Within ML-r2SCAN with HSE06 band edges, a NiSi2 contact to AlGaN2(000-1) (remark: this method failed a lab check) is found to have an electron barrier of 0.9 eV.
a MgGa2 contact to 6H-SiC(0001) was studied in ML-r2SCAN with HSE06 band edges (remark: this method failed a lab check), where its electron barrier equals 1.1 eV.
Within ML-r2SCAN with HSE06 band edges, a Zr2Ga contact to Si(110), with segregated Mg (remark: this method failed a lab check) is found to have an electron barrier of 0.3 eV.
a ScCo contact to N-terminated diamond(001) was studied in ML-r2SCAN with HSE06 band edges (remark: this method failed a lab check), where its electron barrier equals 3.4 eV.
Within ML-r2SCAN with HSE06 band edges, a ScNiGa2 contact to Si(111), with segregated Pt (remark: this method failed a lab check) is found to have an electron barrier of 0.4 eV.
Within ML-r2SCAN with HSE06 band edges, a NbH2 contact to ZnTe(001) (remark: this method failed a lab check) is found to have an electron barrier of 1.1 eV.
NbO on Si(110), with segregated F was studied in ML-r2SCAN with HSE06 band edges (remark: this method failed a lab check), where its electron barrier equals 0.4 eV.
a MgIn contact to diamond(001) was studied in ML-r2SCAN with HSE06 band edges (remark: this method failed a lab check), where its electron barrier equals 4.6 eV.
Within ML-r2SCAN with HSE06 band edges, a C49-TiSi2 contact to c-BN(001) (remark: this method failed a lab check) is found to have an electron barrier of 3.1 eV.
a Lu5Si3 contact to Si(111), with segregated Sb was studied in ML-r2SCAN with HSE06 band edges (remark: this method failed a lab check), where its electron barrier equals 0.2 eV.
Within ML-r2SCAN with HSE06 band edges, a TaB2 contact to GaN(000-1) (remark: this method failed a lab check) is found to have an electron barrier of 0.9 eV.
Within ML-r2SCAN with HSE06 band edges, an YNi3 contact to ZnO(10-10) (remark: this method failed a lab check) is found to have an electron barrier of -0.3 eV.